Machine-learning estimates, not calculations

compound & theory & remark & result \\
\hline
P-3m1 Pd$_{3}$P$_{2}$S$_{8}$(0001)/P4$_{2}$/mnm CoF$_{2}$(100) & ML-predicted r2SCAN+rVV10 & - & work of interfacial separation 0.1 J/m2 \\
P4/mmm CoPt(100)/P-3m1 Ho$_{2}$O$_{2}$Se(0001) & ML-predicted r2SCAN+rVV10 & this method failed a lab check: work of separation & work of interfacial separation 1.9 J/m2 \\
I4/mmm In(001) on Fd-3m ScNi2(110) & ML-predicted r2SCAN+rVV10 & - & work of interfacial separation 2.9 J/m2 \\
Ga(010)/MgWO$_{4}$(−111) & ML-predicted r2SCAN+rVV10 & this method failed a lab check: a work of adhesion's change between two substrates & work of separation (WoS) 0.7 J/m2 \\
P6/mmm LaZn5(11-21) on I4/mmm TiAl3(101) & ML-predicted r2SCAN+rVV10 & - & work of interfacial separation 2.7 J/m2 \\
Pnnm InS(100) on Fd-3m Ge(110) & ML-predicted r2SCAN+rVV10 & - & work of interfacial separation 1.1 J/m2 \\
Im-3m Nb(110)/Fd-3m HfW$_{2}$(110) & ML-predicted r2SCAN+rVV10 & - & work of interfacial separation 4.7 J/m2 \\
Im-3m Na(100)/I-4 ZnAl$_{2}$Te$_{4}$(100) & ML-predicted r2SCAN+rVV10 & this method failed a lab check: work of separation & work of interfacial separation 0.9 J/m2 \\